# Output of a DFT surrogate for materials that may not exist (not simulated directly)

HgInLiSe6Zn3 [C2] by ML-r2SCAN → E_f -0.8 eV/atom
F7RbY2 [Cmmm], neutral rubidium vacancy (V_Rb), under rubidium-rich conditions by ML-r2SCAN → formation enthalpy 7.7 eV
NaTaO3/SrSnO3 on K0.5Ag0.5TaO3(001) by an ML model of a dielectric-dependent hybrid + spin-orbit coupling (remark: this method failed a lab check) → valence band step from the second layer to the first layer 0.5 eV
a-Te81Ge13Se6 by ML-r²SCAN+rVV10 (remark: a learned potential made the glass) → Young's modulus 19 GPa
a-S68Ge18Te14 by an ML model of a learned potential → mass density 2.9 g/cm^3
a-Ti0.9Ca0.1O1.9/4H-SiC gate stack by ML-r²SCAN with hybrid band edges (remark: a learned potential made the glass; this method failed a lab check) → conduction band step from the semiconductor to the insulator -0.4 eV
monolayer PtS2 on CoSi2(111) by ML-r²SCAN+rVV10 → work of separation without relaxation 0.6 J/m²
hexagonal cobalt(10-10)/tetragonal barium tungstate (101) by ML-r²SCAN+rVV10 with HSE06 band edges (remark: this method failed a lab check) → n-type SBH 1.8 eV
a-La2O3-SiO2-TiO2-Al2O3 (molar ratio 52.3:28.1:15.6:3.9) by ML-r²SCAN+rVV10 (remark: a learned potential made the glass) → formation energy per atom -3.6 eV/atom
B2Cs2GeO6 [R-3m] by ML-r²SCAN+rVV10 → effective mass of holes 2.6 m_0
ordered LiTlSe1.5Te0.5 [C2] by ML-HSE06 → estimated band-gap energy 1.5 eV
CrCsN2 [Fd-3m], (100) slab by ML-BEEF-vdW, on RPBE's structures → energy of adsorption Ead of oxygen at the BEEF-vdW level -0.4 eV
As2Ca5S2 [P-62m], T = 300 K by ML-r2SCAN → kL (no isotope scattering) 2.4 W/(m K)
a-Y2O3-TiO2-HfO2 (molar ratio 28.2:35.9:35.9) by ML-r²SCAN+rVV10 (remark: a learned potential made the glass) → mass density 6.2 g/cm^3
As4Hf2Ni2Pt2Zr [Pm] by ML-r2SCAN → E_f -0.9 eV/atom
Ti50Fe32Ta18 metallic glass by ML-r2SCAN (remark: a learned potential made the glass) → mass density 8.0 g/cm^3